Machine-learning estimates, not calculations

rhombohedral perovskite-structured LaAlO3(10−14) with a Tl(0001) overlayer
functional: surrogate r2SCAN+rVV10
remark: this method failed a lab check: a work of adhesion's change between two substrates
interfacial cleavage energy: 0.5 J/m^2

monoclinic Nb2Se3(10-1)/hexagonal Hf5Al3N(10-10) stack
functional: surrogate r2SCAN+rVV10
work of separation (WoS): 1.4 J/m^2

cubic Mo3Ge(100)/hexagonal ZrNi3(10-11) stack
functional: surrogate r2SCAN+rVV10
work of separation (WoS): 4.9 J/m^2

C15 ZrW2(100)/cubic Si(100) stack
functional: surrogate r2SCAN+rVV10
remark: this method failed a lab check: work of separation
work of separation (WoS): 4.6 J/m^2